Learned estimates of DFT results (not calculations):

ML-r2SCAN+rVV10 run on Fm-3m NbC(100) on F-43m BP(110), fit 3 (remark: this method failed a lab check) finished: work per unit area to separate the interface into two free surfaces = 1.41 J/m^2
ML-HSE06 + SOC run on AlAsP (56.25% P)/InAlP (56.25% In) interface, (001) orientation, at the in-plane lattice constant of GaAs (remark: this method failed a lab check) finished: conduction band discontinuity ΔEc (positive if higher in In0.5625Al0.4375P) = 0.33 eV
ML-r2SCAN+rVV10 with HSE06 band edges run on Ca2SnO4 (010) [Pbam] covered by HfZrO4 (101) [P-1] [baddeleyite (-101)] finished: valence band discontinuity ΔEv (positive if higher in HfZrO4) = 0.04 eV
ML-r2SCAN on a learned potential's paths run on CaSi2B2O8 in Pnma, B migration by the vacancy mechanism, charge: 2, path: the easiest finished: barrier height for migration = 2.10 eV
ML-r2SCAN+rVV10 run on Na6Mg4Si15NiO38 (121) in P2/c, No. 13 finished: ionisation energy = 5.58 eV
ML-r2SCAN+D3 run on a-Ge–As–Te–Se (20 at.% Ge, 20 at.% As, 54 at.% Te and 6 at.% Se) (remark: a learned potential made the glass) finished: form. energy = 0.07 eV/atom
ML-r2SCAN+rVV10 run on YNiSb (110) [F-43m] on top of LaP (100) [Fm-3m], coincidence cell 2 (remark: this method failed a lab check) finished: work per unit area to separate the interface into two free surfaces = 1.44 J/m^2
ML-r2SCAN+rVV10 run on SrCaMgAs2 in Cmc21, No. 36, calculated at 300 K finished: isotopically pure lattice thermal conductivity = 2.93 W/mK
an ML model of the study of adsorption in HSE06+D4 (starting from r2SCAN's structures) run on Ni3Ir3Ga2 (001) in Pmmm, No. 47 finished: ΔE_ads of Cl (HSE06-D4) = -1.38 eV
ML-DD-RSH-CAM run on CdZnSeS in P3m1, No. 156, Al(Cd) defect (remark: further charges may be stable) finished: trap level Et − Ev (1+/0) = 2.60 eV
ML-r2SCAN with HSE06's shift run on a-AlTiOx (Al:Ti = 85:15) (remark: a learned potential made the glass; this method failed a lab check) finished: predicted band gap energy by the Tauc method = 4.34 eV
ML-r²SCAN run on OsNb15N16 in Fmm2 finished: orientation-averaged linear expansion coefficient α(300 K) = 5.2 ×10⁻⁶ K⁻¹
ML-HSE06 on a learned potential's paths run on Zn2PN3 in Cc, No. 9, diffusion of interstitial nitrogen, ion charge: 2, path: the easiest finished: barrier height for migration = 1.06 eV
ML-r²SCAN run on HfZr2Cu in P4/mmm, No. 123 finished: shear modulus = 47.0 GPa
ML-r2SCAN+rVV10 run on PdTe2/monolayer MoS2 junction finished: Wad (unrelaxed) = 0.28 J/m^2
an ML model of a learned potential run on amorphous Se56La33Sc11 oxide finished: mass density = 4.51 g/cm³
ML-r2SCAN with HSE06's shift run on amorphous Y54Al29Hf17 oxide (remark: a learned potential made the glass; this method failed a lab check) finished: predicted band gap energy by the Tauc method = 5.62 eV
ML-r²SCAN run on Ti2Mo3CoAl2 in C2/m, No. 12 finished: formation energy from the elements = -0.27 eV/atom
ML-HSE run on Ca2C (111) in Fm-3m, No. 225, from the bulk band edges finished: ionisation energy = 2.53 eV
ML-r2SCAN+rVV10 with HSE06 band edges run on Se (10-10) [P3121] covered by MgBr2 (0001) [P-3m1] finished: valence band discontinuity ΔEv (positive if higher in MgBr2) = -2.57 eV
ML-r2SCAN+rVV10 run on BaTiO3 (110) [P4mm] on top of Fe4N (100) [Pm-3m] (remark: this method failed a lab check) finished: work per unit area to separate the interface into two free surfaces = 2.02 J/m^2
ML-r²SCAN run on tungsten (W) in Im-3m, No. 229, dilute Mo solute finished: solution enthalpy referenced to the pure solute element = -0.11 eV
ML-HSE run on Al2S3 in R-3c, (11-20) surface, from the bulk band edges finished: ionisation energy = 7.39 eV
ML-r²SCAN run on CuAgTe2PdSe2 in C2/m, No. 12 finished: formation energy from the elements = -0.17 eV/atom
ML-r²SCAN run on Sr3Al2HfO8 in P-3m1 finished: formation energy from the elements = -3.34 eV/atom
ML-r²SCAN run on HfGa3 deposited on GaP (110) finished: interfacial energy σ = 1.01 J/m^2
ML-r2SCAN+U and HSE06 run on VFeRh4O9 in R-3m finished: static relative permittivity = 14.6
ML-r2SCAN+rVV10 run on sodium tetraiodoindate (NaInI4) in P21/c, No. 14, (011) surface finished: γ_surf = 0.14 J/m^2
ML-r²SCAN run on MgAu deposited on CdSe (000-1) finished: interfacial energy σ = -0.02 J/m^2
ML-r²SCAN run on Cd deposited on AlGaAs2 (110) finished: interfacial energy σ = 0.63 J/m^2
an ML model of the study of adsorption in HSE06+D4 (starting from r2SCAN's structures) run on Ru3Ni8Pd4 (010) in Cmmm, No. 65 finished: adsorption energy E_ads of OH calculated using HSE06 with the D4 dispersion correction = 0.43 eV
ML-HSE run on VMoO5 in P1, (1-10) surface, from the bulk band edges finished: ionisation energy = 7.93 eV